1. Pr3Zn2Bi3S8O8 (space group P-1): ML-r2SCAN+U (remark: without LO-TO splitting) maximum zone-center phonon frequency (no LO-TO splitting) 681 cm⁻¹
2. tantalum containing dissolved osmium at 550 kelvin: ML-r2SCAN grain boundary segregation free energy -0.4 eV
3. copper containing dissolved phosphorus at 900 kelvin: ML-r2SCAN grain boundary segregation free energy -0.8 eV
4. Ni2In3 on a c-BN(110) substrate: ML-r2SCAN with HSE06 band edges (remark: this method failed a lab check) Schottky barrier to the conduction band 2.4 eV
5. Mo5Si3 on Ge(001): ML-r2SCAN interfacial energy 1.5 J m-2
6. NiCo6Y5Ge10C (space group P4_2/mmc): ML-r2SCAN+rVV10 K_0 135 GPa
7. CaSi31TcNi3 (space group Pm-3m): ML-r2SCAN predicted band gap E_g 0.0 eV
8. BaCa2P2O8 (space group R-3): ML-HSE06 static dielectric constant κ 13
9. melt-quenched amorphous Nb–Te–W–O (12.6 at.% Nb, 10.8 at.% Te, 5.9 at.% W and 70.7 at.% O): ML-r2SCAN with HSE06's shift (remark: a learned potential made the glass; this method failed a lab check) predicted Tauc bandgap E_g 3.7 eV
10. zirconium oxide (Zr6O11) (space group P-1): ML-r2SCAN+U and HSE06 static dielectric constant κ 26
11. GaLaOSe2(011) surface (space group Pbcm), from the bulk band edges: ML-HSE06 ionization potential 5.5 eV
12. NOSbF6 (space group I2_13): ML-HSE06 predicted band gap E_g 5.2 eV
13. P3121 BeF2(01-11) on P42/mnm Bi2MgO6(100): ML-r2SCAN+rVV10 with HSE06 band edges valence band step from Bi2MgO6 to BeF2 -2.7 eV
14. GaP/GaAs1−xPx (x = 0.375) heterojunction, coherently strained to (001)-oriented AlAs0.0625P0.9375: ML-HSE06 + SOC (remark: this method failed a lab check) valence band step from GaAs0.625P0.375 to GaP -0.4 eV
15. beryllium cadmium selenide (Be4CdSe5) (space group R3m), (11-20) surface, from the bulk band edges: ML-r2SCAN+rVV10 ionization potential 5.4 eV
16. CdLi2SiTe4 (space group I-42m): ML-r2SCAN average lattice thermal conductivity κ_L at 300 K without isotope scattering (Boltzmann transport equation, r2SCAN) 4 W/m-K
17. Y3Rh4Ga4 intermetallic (space group Immm): ML-r2SCAN, quasi-harmonic to first order direction-averaged linear expansion coefficient α_L(300 K) computed with the r2SCAN functional 11 10⁻⁶/K
18. Os(0001) in contact with scheelite-structured BaWO4(101): ML-r2SCAN+rVV10 with HSE06 band edges Schottky barrier to the conduction band 2.5 eV
19. ordered Ga0.5Al0.5Sb (space group R3m), point defect Si_{Ga}, in the growth environment that most promotes this defect: ML-r2SCAN+rVV10 with HSE06 band edges (remark: further charges may be stable) E_form (E_F at midgap) 0.7 eV
20. Pm-3m PdCu3(100) on F-43m InAs(110), fit 2: ML-r2SCAN+rVV10 with HSE06 band edges (remark: this method failed a lab check) Schottky barrier to the conduction band -0.4 eV
21. CaMgZn2O3H6F5 (space group P1): ML-HSE06 formation energy -2.0 eV/atom
22. Co2CrSn intermetallic (space group P4/mmm): ML-r2SCAN ω_p 3.1 eV
23. Zn(0001) on TiO2(101) (anatase structure): ML-r2SCAN+rVV10 with HSE06 band edges Schottky barrier to the conduction band 0.2 eV
24. Dy5Si2BO13 (space group Pm), point defect Li_{Si}: ML-r2SCAN with HSE06 band edges (remark: further charges may be stable; 4f levels left out) (0/-) acceptor level above the valence band 1.5 eV
25. a-Si0.9La0.1O1.95 on GaN: ML-r2SCAN with hybrid band edges (remark: a learned potential made the glass; this method failed a lab check) conduction band offset (Si0.9La0.1O1.95 minus GaN) 3.9 eV
26. beryllium nickel oxide (Be2NiO3) (space group P4_2/mmc): ML-r2SCAN (remark: without LO-TO splitting) maximum zone-center phonon frequency (no LO-TO splitting) 883 cm⁻¹
27. Cu3Ag intermetallic (space group Pmmm), (201) surface: ML-PBEsol electron work function 4.7 eV
28. Cmc21 Al4CO4(010) on F-43m GaP(110): ML-r2SCAN+rVV10 with HSE06 band edges valence band step from GaP to Al4CO4 -2.4 eV
29. yttrium indium nitride (Y9In3N2) (space group P-3m1), (0001) surface: ML-r2SCAN+rVV10 electron work function 3.7 eV
30. InxGa1−xAs (x = 0.9375)/In0.1875Al0.8125As0.4375Sb0.5625 heterojunction, coherently strained to (001)-oriented In0.75Ga0.25As: ML-HSE06 + SOC (remark: this method failed a lab check) valence band step from In0.1875Al0.8125As0.4375Sb0.5625 to In0.9375Ga0.0625As 0.0 eV
31. film of crystalline TiWN2 on a-HfO2: ML-r2SCAN (remark: a learned potential made the glass; this method failed a lab check) effective workfunction Φ_eff 3.8 eV
32. RhSbO3 (space group P2_1/m): ML-r2SCAN+rVV10 formation energy -1.2 eV/atom